Estimates, from a fitted model

For each compound: ML-estimated Young's modulus [gigapascals]; ML-estimated formation enthalpy [eV/atom]; ML-estimated highest phonon frequency [cm⁻¹]; ML-estimated melting point [kelvins]; ML-estimated bulk modulus [GPa]
Sm2Fe12.2Co4.8 | 153 -0.07 310 1512 120
Ta0.2475Nb0.0825Fe0.22Al0.45 [P6_3/mmc] | 261 -0.38 450 1800 180
Bi2Si2O7 | 107 -2.3 1000 1301 72
Bi6CeS8 | 56 -0.62 260 1154 47
CrCo2 | 305 0.05 290 1622 210
HfNbCrZrVC5 | 415 -0.66 730 2707 250
Hf2V8S9N | 152 -1.2 490 1857 110
Fe2NB4 | 356 -0.34 1100 1808 250
Ce(InSe2)3 | 53 -1.0 220 1293 46
Ta2Zr [Fd-3m] | 91 -0.05 220 2398 150
Li0.8Ag0.2AsF6 | 28.3 -2.4 750 502 19
TaVCr2O8 [P4_2/mnm] | 248 -2.6 880 2009 150
Nb0.94Ga0.06 | 97 -0.06 240 2274 180
ZnSb2 | 63 -0.12 210 810 45
V0.8Mo0.2 | 126 -0.06 280 1994 180
Nb0.17Ta0.79V0.01Zr0.03C | 502 -0.73 690 3675 330
SnPt5 | 162 -0.27 190 1612 230
Y2Hf3Mn3Si3C3 | 234 -0.71 600 2082 150
Hf0.91Nb0.09B2 | 535 -1.1 830 3504 260
Ta0.33Fe0.22O0.0225Al0.4275 | 275 -0.42 500 1857 190
Ti0.7965Zr0.0885Cr0.112O0.0018 | 103 -0.03 300 1476 110
Ti0.9W0.1C | 480 -0.9 690 3129 250
Nb0.94Ta0.06N0.98 | 417 -1.2 590 2710 300
La3C4 | 104 -0.35 1100 1855 80